Surrogate-model predictions

The 1NN complex of the B-on-Si substitution with N occupying one Si site in 4H-SiC was studied in surrogate HSE06, where its binding energy for E_F pinned at the valence band's top equals 0.43 eV. A nearest-neighbor pair of an aluminum vacancy and a Te_N substitution in wurtzite AlN was studied in ML-HSE06 (remark: shallow levels aren't counted), where its ε(0/-2) referenced to the valence band edge equals 3.04 eV. Within ML-estimated HSE06, Ag on Ga's site next to Mg on Ga's site in zinc-blende GaP (remark: shallow levels aren't counted) is found to have a (0/-1) level measured from the valence band maximum of 0.1 eV. Within ML-estimated HSE06, a complex of Be substituting for Zr and N substituting for O in HfZrO4 (Pc) (an ordered alloy) is found to have a neutral complex dissociation energy of 3.26 eV. Within estimated HSE06, the Mo-on-In substitution adjacent to one Sc atom in place of a host In atom in bixbyite In2O3 (Ia-3) (remark: shallow levels aren't counted) is found to have a ε(+2/+1) referenced to the valence band edge of 2.39 eV. Ge on the Ga sublattice adjacent to one W atom in place of a host Ga atom in beta-Ga2O3 (C2/m) was studied in surrogate HSE06 (remark: shallow levels aren't counted), where its ε(+4/+3) − E_V equals 1.49 eV. Vacancy-assisted Nb on Ga sites (with V_Ga) in the -2 charge state in GaN (wurtzite) was studied in ML-r2SCAN, where its migration enthalpy equals 2.56 eV. A nearest-neighbor pair of a Sn atom occupying a Si site and a La atom occupying a Hf site in hafnon (HfSiO4) was studied in estimated HSE06, where its complex binding energy for total charge +1 equals -0.01 eV. Within estimated r2SCAN, Lu on interstitial sites, q = +3 in bixbyite Y2O3 is found to have a long-range migration barrier of 1.94 eV. Interstitial F next to substitutional Nb on the In site in crystalline InGaZnO4, with Ga and Zn ordered in rows was studied in ML-predicted HSE06, where its binding energy with pair and constituents neutral equals 2.94 eV. Within estimated HSE06, Se on As's site next to interstitial F in cubic GaAs is found to have a binding energy of the 0 complex of 0.46 eV. A single Si atom replacing Cu adjacent to one Mg atom in place of a host Cu atom in Cu2O (Pn-3m) was studied in surrogate HSE06 (remark: shallow levels aren't counted), where its thermodynamic charge transition level (+2/0) from the valence band equals 1.02 eV. Within ML-predicted r2SCAN, interstitial lanthanum diffusion in C (Fd-3m) (diamond-cubic, charge +1) is found to have a migration barrier of 3 eV. Within surrogate HSE06, one C atom in place of a host Hf atom and the B_Hf substitutional defect side by side in monoclinic HfO2 is found to have a pair binding energy (B_Hf(0) + C_Hf(+1) → B_Hf–C_Hf(+1)) of 1.53 eV. The +1 state of the As_O–V_O complex in TiO2 (I41/amd) (anatase) was studied in ML-predicted r2SCAN, where its migration energy equals 2.22 eV. Cr(i) in charge state +2 in SnO2 (P42/mnm) (rutile) was studied in estimated HSE06, where its energy barrier for diffusion (excluding formation) equals 1.03 eV. Within ML-HSE06, the nearest-neighbour pair of Fe at an interstitial site and substitutional Na on the In site in ZB InP is found to have a binding energy of the complex formed via Na_In(-1) + Fe_i(+1) → Na_In–Fe_i(0) of 1.56 eV. A La_Mo substitution next to O in place of one S atom in 2H-MoS2 (P63/mmc) was studied in surrogate HSE06, where its binding energy (Fermi level at mid-gap) equals 0.76 eV. Ca substituting Zr and migrating via a Zr vacancy, q = -6 in ZrO2 (P42/nmc) (tetragonal) was studied in ML-predicted HSE06, where its migration enthalpy equals 2.95 eV. Within ML-predicted HSE06, S at a site normally held by Si next to an interstitial Mn atom in Si-I is found to have a binding energy associated with S_Si(0) + Mn_i(0) → S_Si–Mn_i(0) of 1.5 eV. Hf(i) [+2] in LaAlO3 (rhombohedral) was studied in surrogate r2SCAN, where its energy barrier for diffusion (excluding formation) equals 1.79 eV. The Y_B substitutional defect and a vacancy on the N sublattice on neighbouring sites in BN (F-43m) was studied in ML-HSE06 (remark: shallow levels aren't counted), where its position of the +2/+1 level above the VBM equals 1.08 eV. Within surrogate HSE06, a complex of the Fe interstitial and an interstitial C atom at nearest-neighbour separation in Ge-I is found to have a binding energy of the pair in charge state +1 of 0.92 eV. Within estimated r2SCAN, N_Au–V_Au pair in Au (Fm-3m) (fcc) is found to have a long-range migration barrier of 0.46 eV.